Machine-learning estimates for known or invented materials.

We ran an ML model of a dielectric-dependent hybrid with spin–orbit coupling on β-Al0.25In0.5Ga1.25O3/β-(Al0.125Ga0.875)2O3 on β-AlGaO3(−201) (remark: this method failed a lab check) and found that its CBO (second layer − the first layer) is 0.34 eV.
We ran ML-r2SCAN+rVV10 on a-Ti0.55Sn0.45Ox (remark: a learned potential made the glass) and found that its density is 5.20 g/cm³.
When Ga6Ni5O14 in Pmma is calculated with ML-r2SCAN, the B0 is 199 GPa.
When the Al_{i} defect in HgCuAgGeTe4 in I-4 is calculated with an ML model of the study of a defect (r2SCAN, against HSE06's band edges) (remark: further charges may be stable), the E_f(defect) at EF = (EV + EC)/2 for the most favorable chemical potentials is 1.97 eV.
We ran ML-r2SCAN on PdSr2O4 in Pbam (remark: without LO-TO splitting) and found that its highest-frequency Γ mode without LO–TO splitting is 548 cm⁻¹.
We ran ML-r2SCAN+rVV10 on C14H18V4O4As2 in P-1 and found that its effective mass (holes) is 16.1 m_e.
We ran ML-r2SCAN on Ca2P2S6 in P21/c and found that its clamped-ion dielectric permittivity ε(∞) is 4.85.
When a-Si0.54Ta0.27Al0.19O2.04 is calculated with ML-r2SCAN (remark: a learned potential made the glass), the formation energy E_f is -2.95 eV/atom.
When the (100) surface of CdInTePt2Rh2 in P21/c is calculated with ML-RPBE, the S adsorption energy (RPBE) is -0.53 eV.
When the Cr (110)/Na2O (110) interface is calculated with ML-r2SCAN+rVV10 with HSE06 band edges, the electron injection barrier is 0.09 eV.
We ran ML-r2SCAN on Ni9Hf2Mg in P4/mmm (remark: without LO-TO splitting) and found that its highest-frequency Γ mode without LO–TO splitting is 302 cm⁻¹.
We ran ML-r2SCAN and r2SCAN+rVV10 on Ba2OF2 in C2/m and found that its static k value is 10.1.
We ran ML-r2SCAN on IrSi deposited on c-BN (001) and found that its specific interface energy γi is 4.03 J m-2.
We ran an ML model of a learned potential on a-Si0.52Mg0.48O1.52 and found that its density is 2.59 g/cm³.
We ran ML-r2SCAN+U on CrAg2Br4 in P2_1/c (remark: without LO-TO splitting) and found that its highest-frequency Γ mode without LO–TO splitting is 237 cm⁻¹.
When a (0001)-oriented surface of Pt7Ta6 in R-3m is calculated with ML-r2SCAN, the vacuum work function is 4.50 eV.